Estimates, from a fitted model

# ML-estimated elastic constant c33 [gigapascals]; ML-estimated formation enthalpy [eV atom⁻¹]; ML-estimated Debye temperature θ_D [K]
Tb$_{26}$Fe$_8$In$_9$ | 90, -0.37, 211
MnPdO$_2$ | 430, -1.43, 392
SrAl$_9$Fe$_2$ | 130, -0.27, 449
BaPBrF$_6$ | 58, -3.10, 237
Mg$_{0.063}$Zr$_{0.063}$Al$_{0.874}$N$_{0.3}$Sn$_{0.7}$ | 140, -0.30, 307
BaTlF | 45, -2.22, 157
RbCl(CN)4 (I41/a) | 14, 0.10, 162
MgN | 230, -0.69, 710
FeMn | 220, -0.03, 448
Sr$_{3.96}$Ba$_{0.04}$Bi$_2$O | 74, -1.61, 210
K$_5$TlO$_4$ | 68, -1.33, 246
TmSnSb$_2$Rh$_2$ | 200, -0.77, 269
Li$_2$PtSi$_2$ | 190, -0.58, 375
LiSe$_3$ | 59, -0.49, 198
MnCl$_{1.26}$Br$_{0.74}$ | 34, -1.46, 195
O$_5$Sb$_4$ | 100, -1.42, 262
C$_6$Ni | 350, 0.28, 785
HoB$_6$ | 440, -0.44, 614
CeZnCo | 100, -0.33, 215
AgBPt$_3$ | 300, -0.17, 234
GeC | 410, 0.12, 741
LuCo$_2$B$_2$C | 330, -0.49, 423
Tm2Ti2O5S2 | 200, -3.18, 404
BaNa$_2$Cu$_2$BrF$_7$ | 68, -2.59, 282
CS | 8.0, 0.37, 137
MnP$_{0.97}$Ta$_{0.03}$Se$_3$ (#148) | 34, -0.50, 195
Bi$_6$MoO$_{12}$ | 140, -1.41, 237
Pr$_3$CO$_2$N$_3$ | 180, -2.16, 309
KO$_{0.15}$N$_{2.85}$ | 34, -0.10, 290
Cs4CN2O | 37, -0.77, 119
Zn(NaS)$_2$ (#164) | 68, -1.20, 312
NdMn$_5$FeSi$_6$ | 330, -0.44, 597